Machine-learned estimates follow: all values approximate what the named method would give, and none is a calculation or measurement. Some random noise has been added.

Using ML-predicted DFT-r2SCAN, we find that the segregation energy (energy change on moving the dopant from inside the semiconductor to its most stable interface site) for one hydrogen atom in an interstitial position sitting between the Sb film and the Si(111) surface (remark: an idealized interface) is about -0.7 eV.
This section concerns a single silver interstitial at the Ge(111) face beneath a layer of Er5Si3 (remark: an idealized interface), whose interfacial segregation energy in ML-predicted DFT-r2SCAN is -2.33 eV.
The value we adopt for the ML-predicted DFT-r2SCAN segregation energy (dopant energy at the best interface site minus that inside the semiconductor) of an interface between Tl and SiGe(001) containing nitrogen at an interstitial site (remark: an idealized interface) is -1.7 eV.
The ML-predicted DFT-r2SCAN result for the interface segregation energy (lowest-energy interface site minus semiconductor bulk site) of iron at an interstitial site at the interface of Si(111) with an overlayer of Y5Ge3 (remark: an idealized interface) is -2.3 eV.
With exchange and correlation described by ML-predicted DFT-r2SCAN, the bulk-to-interface transfer energy (dopant energy at the best interface site minus that in the semiconductor) for an extra platinum atom between lattice sites at the interface between Re2P (relaxed from COD 9009204) and Si(001) (remark: an idealized interface) is -2.05 eV.
With the ML-predicted DFT-r2SCAN functional, the bulk-to-interface segregation energy for one zirconium atom in an interstitial position in the interfacial region of WSi2/Si(001) (remark: an idealized interface) works out to -2.7 eV.
Applied to carbon substituting for Si at the plane of contact between YPd3 and Si(001) (remark: an idealized interface), ML-predicted DFT-r2SCAN gives the best-site segregation energy as about -0.9 eV.
The table lists the ML-predicted DFT-r2SCAN interfacial dopant segregation energy for a single vanadium interstitial at the plane of contact between Ru and Si(110) (remark: an idealized interface) as -2.24 eV.
In the ML-predicted DFT-r2SCAN description of the La5Si3/Ge(001) heterointerface hosting a single zinc atom replacing Ge (remark: an idealized interface), the interfacial dopant segregation energy is -1.6 eV.
With the ML-predicted DFT-r2SCAN functional, the segregation energy per atom (most stable interface position minus a position inside the semiconductor) for a single manganese interstitial at the junction of Y2Au and Si(110) (remark: an idealized interface) works out to about -1.5 eV.
If you need the segregation energy (negative when the best interface site is more stable than a site inside the semiconductor) for Rh2Si (Co2Si type) on Si(111) with one sodium atom in an interstitial position at the interface (remark: an idealized interface), ML-predicted DFT-r2SCAN gives -2.1 eV.
For reference, the ML-predicted DFT-r2SCAN dopant segregation energy for the Cd/Si(110) heterointerface hosting an extra palladium atom between lattice sites (remark: an idealized interface) is -1.54 eV.
